Properties predicted by machine learning for real and hypothetical materials:

AuFeSe4 (P2/m) | ML-r2SCAN+rVV10 | maximum phonon gap 9 1/cm
AlGeCNF10 (P212121) | ML-r2SCAN+U | pressure coefficient of the band gap dE_g/dP 34 meV/GPa
CoPt2Au6Zn9 (P-31m) | ML-r2SCAN meta-GGA | volume per atom 15.1 Å³/atom
Zn2Ga3BO8 (R3) | ML-HSE06 hybrid DFT | predicted Eg^dir 4.41 eV
C26H32Cl4N4O2Mn (P-1) | ML-r2SCAN+rVV10 shifted to the HSE06 gap | photovoltaic efficiency limit of a 0.5 μm film from direct optical transitions 0.2 %
Y2AuZn3Ga4 (P-4m2) | ML-r2SCAN meta-GGA | opaque-surface solar absorptance α_sol 38.2 %
TiTa2W5Hg (Cmcm) | ML-r2SCAN meta-GGA | Debye temperature 278 K
Mg2AlSbN4 (I-4) | ML-r2SCAN+rVV10 | valence-band separation Ev1 − Ev2 0.013 eV
SrScRuSi2 (I-4m2) | ML-r2SCAN meta-GGA | Debye temperature 386 K
Pt2ZnGa2 (P-3m1) | ML-r2SCAN meta-GGA | Poisson's ratio 0.360
Ta2MoLi (Fm-3m) | ML-r2SCAN meta-GGA | degree of transport spin polarisation -2 %
Y8Sc7Cu11Rh7 (Pmmm) | ML-r2SCAN meta-GGA | opaque-surface solar absorptance α_sol 40.7 %